Estimates, from a fitted model

Columns: ML-estimated energy gap [electron-volts]; ML-estimated bulk modulus K [GPa]
Sb2Te3I4Br2 is 1.34 17
NaLa(TeO3)2 is 3.87 45
Na5InS4 is 3.06 29
Ba0.8Ge0.2S is 2.85 44
Be2TeSe (I-42d) is 3.14 77
Cu5O30W11 is 1.09 190
Na6MnH6SO6 is 3.14 32
Ba2TaCrO6 is 2.59 160
Sn2CoIrS6 is 1.08 67
SnS1.9Se0.1 (P-3m1) is 2.07 30
S0.73Te0.27 is 1.98 14
Sr2Ge5Te3Se5 is 1.07 35
Cd0.93Zn0.07O is 2.58 150
KRb2GaF6 is 8.72 38
HoH2FO2 is 6.58 90
Hg3S8Ta2 is 1.90 30
Zn1.1Ga1.05Fe0.75Ge0.1O4 (Fd-3m) is 2.46 180
ZnAgBS3 (C2/c) is 2.94 61
MnIr2S4 is 1.10 120
CdIn8Se13 is 1.61 37
Sm2Cu2S5 is 1.68 80
Li0.8K0.2LaTiO4 is 4.08 110
CeV0.97Co0.03O3 is 1.22 170
Ba3Tb2O5Br2 is 4.64 63